Machine-learning estimates for known or invented materials (not calculations):

| crystal | space group | case | functional | remark | result |
|---|---|---|---|---|---|
| Mo-Al metallic glass (3 at.% Al, balance Mo, ρ = 2.399 g/cm³) | - | - | ML-r2SCAN+rVV10 | a learned potential made the glass | energy of formation from the elements 0.43 eV/atom |
| Ba₂HfF₈ | Cm | - | ML-r2SCAN meta-GGA | - | effective hole mass 16.5 m0 |
| R-3 MgPSe3(0001) on F-43m ZnTe(100) | - | - | ML-r2SCAN+rVV10 with HSE06 band edges | - | ΔEv (MgPSe₃ relative to ZnTe) -2.07 eV |
| TaNi₄P₂ | P4₂/mnm | (110) slab | ML-r2SCAN meta-GGA | - | work function Φ 4.64 eV |
| RbTlGe2Te3 | P213 | - | ML-r2SCAN+rVV10 | - | bulk modulus B 17.2 GPa |
| Th₂CoC | Cmcm | - | ML-r2SCAN meta-GGA | - | resistivity ρ at 300 K 44.4 μΩ·cm |
| amorphous zirconium hafnium lead oxide (Hf/(Zr+Hf+Pb) = 0.27, Pb/(Zr+Hf+Pb) = 0.15) | - | - | ML-r2SCAN meta-GGA | a learned potential made the glass | total dielectric constant (electronic + ionic) 22.7 |
| Cu₂HgGeS₄(110) covered by Lu₂Sn₂O₇(110) | - | - | ML-r2SCAN+rVV10 with HSE06 band edges | - | ΔEv (Lu₂Sn₂O₇ relative to Cu₂HgGeS₄) -2.03 eV |
| bromine in copper at 900 K | - | - | ML-r2SCAN meta-GGA | - | grain-boundary segregation free energy ΔG_seg -1.09 eV |
| CsBe₂Cl₅ | C2 | (111) slab | ML-r2SCAN+rVV10 | - | ionization potential 7.41 eV |
| Al0.5625Ga0.4375As0.5625P0.4375/Hg0.1875Zn0.8125Se on GaAs(001) | - | - | ML-HSE06+SOC | this method failed a lab check | ΔEv (Al₀.₅₆₂₅Ga₀.₄₃₇₅As₀.₅₆₂₅P₀.₄₃₇₅ relative to Hg₀.₁₈₇₅Zn₀.₈₁₂₅Se) 0.25 eV |
| Rh5In3 | P3m1 | (11-20) surface | ML-r2SCAN meta-GGA | - | work function Φ 4.60 eV |
| La₆Te₃Ir₃Pt | I4̄2m | (102) slab | ML-r2SCAN+rVV10 | - | surface energy γ 0.93 J m⁻² |
| Tm(0001) on AlSb(100), coincidence cell 4 | - | - | ML-r2SCAN+rVV10 with HSE06 band edges | this method failed a lab check; 4f levels left out | electron barrier height 0.87 eV |
| Ba4YU2VO13 | P-1 | - | ML-r2SCAN meta-GGA | - | enthalpy of formation -3.42 eV/atom |
| AgCuHgSiS₄ | I4̄ | substitutional La on the Hg site (La_Hg), defect formation energy minimized over growth conditions | ML-r2SCAN with HSE06 band edges | further charges may be stable | formation energy ΔEf with the Fermi level at the center of the bandgap 1.05 eV |